Machine-learning estimates, not calculations

1. Tl (10-10)/InGaN2 (010) [wurtzite (10-10)] junction: ML-r2SCAN+rVV10 (remark: this method failed a lab check: work of separation) work of separation 1.38 J/m²
2. NbAu2 (11-20)/Co2MnAl (100) junction: ML-r2SCAN+rVV10 work of separation 4.04 J/m²
3. AuSn (0001)/TaO2 (100) junction: ML-r2SCAN+rVV10 work of separation 0.95 J/m²
4. PtSi (011)–Ir (111) interface: ML-r2SCAN+rVV10 (remark: this method has passed no lab check, and failed one on pairs that react) work of separation 3.58 J/m²
5. Hf (0001)/IrSi (010) junction: ML-r2SCAN+rVV10 work of separation 5.27 J/m²
6. P213 RhSi(110) on P63/mmc Tl(10-10): ML-r2SCAN+rVV10 work of separation 1.32 J/m²
7. BaNbO3 (100)/LaYO3 (001) junction: ML-r2SCAN+rVV10 (remark: this method failed a lab check: work of separation) work of separation 1.61 J/m²
8. P6/mmm BaAg5(10-10) on Fm-3m K2PtCl6(111): ML-r2SCAN+rVV10 (remark: this method failed a lab check: work of separation) work of separation 1.43 J/m²
9. NaI (110)/Cs2P3 (111) junction: ML-r2SCAN+rVV10 work of separation 0.34 J/m²
10. Ga (100)/Bi2Te2Se (0001) junction: ML-r2SCAN+rVV10 (remark: this method failed a lab check: work of separation) work of separation 0.45 J/m²
11. TiGa3 (112)/LaNi2 (110) junction: ML-r2SCAN+rVV10 work of separation 2.76 J/m²
12. Fm-3m ThSe(100) on P21/m Pt6Si5(001): ML-r2SCAN+rVV10 work of separation 2.74 J/m²
13. Pnma ZrPtGe(001) on Fm-3m CeO2(111): ML-r2SCAN+rVV10 (remark: this method failed a lab check: work of separation) work of separation 2.15 J/m²
14. Be (10-10)/SnSe (010) [Cmcm] junction: ML-r2SCAN+rVV10 (remark: this method failed a lab check: work of separation) work of separation 0.9 J/m²
15. KBr (110)/cubic GaN (110) junction: ML-r2SCAN+rVV10 work of separation 0.7 J/m²
16. Nb2B3 (010)/Au (100) junction: ML-r2SCAN+rVV10 work of separation 3.46 J/m²
17. TiSi-terminated Ti5Si3 (10−11)–Sc (0001) interface: ML-r2SCAN+rVV10 (remark: this method has passed no lab check, and failed one on pairs that react) work of separation 3.15 J/m²
18. Ir2P (111)/AgInTe2 (001) junction: ML-r2SCAN+rVV10 (remark: this method failed a lab check: work of separation) work of separation 1.88 J/m²
19. ZrSi (010)/TlCl (110) junction: ML-r2SCAN+rVV10 (remark: this method failed a lab check: work of separation) work of separation 0.59 J/m²
20. ThGe (100)/Ca3PN (100) junction: ML-r2SCAN+rVV10 (remark: this method failed a lab check: work of separation) work of separation 1.41 J/m²
21. Pa (110)/Nb (110) junction: ML-r2SCAN+rVV10 work of separation 3.73 J/m²
22. NbAs (001)/Ta2C (10-10) junction: ML-r2SCAN+rVV10 work of separation 5.55 J/m²
23. Al (110)/SrPd2 (100) junction: ML-r2SCAN+rVV10 work of separation 2.94 J/m²
24. Pnna GeAsSe(001) on Fm-3m PbSe(100): ML-r2SCAN+rVV10 work of separation 0.3 J/m²